Estimates for ideal, clean interfaces

When Pm-3m BaMoO3(100) on Pm-3m CsPbCl3(100) is calculated with ML-estimated r2SCAN+rVV10 (remark: this method failed a lab check: work of separation), the work per unit area to separate the interface into two free surfaces is 1.27 J m⁻².
We ran ML-estimated r2SCAN+rVV10 on orthorhombic barium magnesium fluoride (010) covered by orthorhombic strontium hafnate (001) and found that its work per unit area to separate the interface into two free surfaces is 0.99 J m⁻².
We ran ML-estimated r2SCAN+rVV10 on Pnna GeAsSe(001) on P63/mmc BaAgSb(10-10) and found that its work per unit area to separate the interface into two free surfaces is 0.57 J m⁻².
We ran ML-estimated r2SCAN+rVV10 on Fm-3m InTe(110) on P42/mnm SnO2(101) (remark: this method failed a lab check: work of separation) and found that its work per unit area to separate the interface into two free surfaces is 1 J m⁻².
We ran ML-estimated r2SCAN+rVV10 on Pm-3m NbIr3(110) on P-6m2 MoP(0001) and found that its work per unit area to separate the interface into two free surfaces is 5.52 J m⁻².
When R-3m RbLuO2(0001) on Ibam Ba2ZnBi2(011) is calculated with ML-estimated r2SCAN+rVV10, the work per unit area to separate the interface into two free surfaces is 0.27 J m⁻².
We ran ML-estimated r2SCAN+rVV10 on monoclinic hafnium oxide (11-1) covered by cubic xenon(110) and found that its work per unit area to separate the interface into two free surfaces is 0.22 J m⁻².
We ran ML-estimated r2SCAN+rVV10 on rhombohedral zinc metatitanate (0001) covered by B2 NdZn(111) (remark: this method failed a lab check: work of separation) and found that its work per unit area to separate the interface into two free surfaces is 2.74 J m⁻².